Estimated by a model fitted to DFT

{"formula": "B2 PrMg(110)/hexagonal WC(112̄0)", "xc": "surrogate r2SCAN+rVV10", "work of separation per unit area [J/m^2]": 3.14}
{"formula": "orthorhombic YCuS₂(100)/cubic SnTe(100)", "xc": "surrogate r2SCAN+rVV10", "work of separation per unit area [J/m^2]": 0.43}
{"formula": "perovskite Ti₃AlC(111)/hexagonal NbN(101̄0)", "xc": "surrogate r2SCAN+rVV10", "work of separation per unit area [J/m^2]": 4.01}
{"formula": "Heusler Co₂FeGa(100)/trigonal La₂O₃(0001)", "xc": "surrogate r2SCAN+rVV10", "remark": "this method failed a lab check: work of separation", "work of separation per unit area [J/m^2]": 1.47}
{"formula": "P21/m HfTe3(001) on Cmcm CsCuO(010)", "xc": "surrogate r2SCAN+rVV10", "remark": "this method failed a lab check: work of separation", "work of separation per unit area [J/m^2]": 0.43}
{"formula": "pyrochlore Bi₂Ir₂O₇(111)/orthorhombic Y₃TaO₇(110)", "xc": "surrogate r2SCAN+rVV10", "remark": "this method failed a lab check: work of separation", "work of separation per unit area [J/m^2]": 2.09}
{"formula": "hexagonal Ti₂InN(0001)/cubic RbHgF₃(110)", "xc": "surrogate r2SCAN+rVV10", "remark": "this method failed a lab check: work of separation", "work of separation per unit area [J/m^2]": 4.35}
{"formula": "hexagonal Ti₅Si₃(101̄0)/orthorhombic GeS(001)", "xc": "surrogate r2SCAN+rVV10", "remark": "this method failed a lab check: work of separation", "work of separation per unit area [J/m^2]": 2.98}